Rough figures, taken from calculations and perturbed at random.

With the approximate HSE06 + SOC functional, the n-SBH change for the As-for-Si substitution in layer 3 of a-Ti<sub>0.50</sub>(Si,Ge)0.50/Si<sub>0.5</sub>Ge<sub>0.5</sub> interface sample 1 (site 1, NN: 2 Ge + 2 Si) works out to about -0.74 eV.
For the Ga–Zn complex (Ga<sub>Al</sub>–Zn<sub>Al</sub>) in sapphire (aluminium oxide), we find the approximate HSE06 hybrid DFT association energy (energy cost of separating the pair) for Fermi level in the middle of the gap to be 0.4 eV.
Modelling the C–Cu complex (C<sub>As</sub>–Cu<sub>Ga</sub>) in gallium monoarsenide (remark: C_As–Cu_Ga(0) may not be converged) with approximate HSE06 hybrid DFT, one finds that the association energy (energy cost of separating the pair) for neutral pair from neutral constituents is -0.46 eV.
Q: What is the approximate r2SCAN meta-GGA interface segregation energy E<sub>seg</sub> with respect to bulk Ge for the Si<sub>0.5</sub>Ge<sub>0.5</sub>/Ge(001) heterojunction with an interfacial Ge or Si atom replaced by In (0.78×10¹⁴ atoms/cm²) (remark: the alloy is an ordered stand-in)? A: about 0.09 eV.
In the case of tetragonal YSi<sub>2</sub> (001)/Cu<sub>3</sub>Sn (001), the work of separation from approximate r²SCAN+rVV10 is 2.08 J/m^2.
Method: approximate r²SCAN+rVV10; property: work of separation; structure: CaMg<sub>2</sub>N<sub>2</sub> (0001)/cubic CdSe (110); value: about 0.5 J/m^2.
What does approximate HSE06 hybrid DFT give for the interface segregation energy E<sub>seg</sub> with respect to bulk Si of a substitutional C impurity (Ge or Si site) at the Si<sub>0.75</sub>Ge<sub>0.25</sub>-on-Si(110) interface (1.19×10¹⁴ atoms/cm²) (remark: the alloy is an ordered stand-in)? -0.1 eV.
For reference, the approximate r²SCAN+rVV10 work of separation for I-42d ZnGeP2(110) on P-3m1 SrMg2As2(0001) is about 0.88 J/m^2.
Here the interface segregation energy E<sub>seg</sub> with respect to bulk Si for a substitutional P impurity (Ge or Si site) at the Si<sub>0.5</sub>Ge<sub>0.5</sub>-on-Si(110) interface (0.6×10¹⁴ atoms/cm²) (remark: the alloy is an ordered stand-in) is given by approximate r2SCAN meta-GGA as 0.00 eV.
We consider Ga for Ge in the film (site 10, with 3 Ti, 1 Ge and 3 Si as neighbours) at a contact of amorphous Ti0.50(Si,Ge)0.50 on Si0.5Ge0.5, sample 7, for which the approximate r²SCAN (VASP, relaxed) segregation energy relative to the bulk is -0.86 eV.
The short answer is that the approximate HSE06 hybrid DFT association energy (energy cost of separating the pair) for neutral pair from neutral constituents for the Si–Li complex (Si<sub>Hf</sub>–Li<sub>i</sub>) in monoclinic hafnium dioxide is about 1.7 eV.
Density functional theory with approximate HSE06 hybrid DFT puts the (−1/0) charge transition level above the VBM for the Zn–Zr complex (Zn<sub>Al</sub>–Zr<sub>Al</sub>) in aluminium nitride at about 4.51 eV.
Note on interstitial vanadium diffusion in magnesium monoxide (q = +2, unpaired electrons: 3) (remark: In r2SCAN a form with the displaced host atom further from the guest, or the host further rearranged, lies up to 0.2 eV below the lowest compact form): energy barrier for three-dimensional migration with approximate HSE06 hybrid DFT is 1.33 eV.
